Machine-learning estimates, not calculations

We ran ML-estimated HSE on cobalt hopping between interstitial positions in corundum Al2O3 (q = +2) and found that its migration barrier is 3.1 eV. We ran ML-estimated HSE on vanadium hopping between interstitial positions in 3C-SiC (q = +2) and found that its migration barrier is 2.81 eV. We ran ML-r²SCAN on Cr migration by the interstitial mechanism in ZnSe (F-43m) (zinc-blende, charge +1) and found that its migration barrier is 0.55 eV. We ran ML-estimated r²SCAN on the titanium–vacancy pair moving on the silicon sublattice in Si (q = 0) and found that its migration barrier is 1.72 eV. We ran ML-predicted r²SCAN on the chlorine–vacancy pair moving on the germanium sublattice in Ge (q = -1) and found that its migration barrier is 1.43 eV. When the carbon–vacancy pair moving on the zinc sublattice in ZnTe (q = 0) is calculated with estimated r²SCAN, the migration barrier is 2 eV. When Br migration by the interstitial mechanism in YF3 (Pnma) (orthorhombic, charge -1) is calculated with estimated r²SCAN, the migration barrier is 0.92 eV. We ran ML-estimated r²SCAN on iodine hopping between interstitial positions in MgO (q = +1) and found that its migration barrier is 1.82 eV.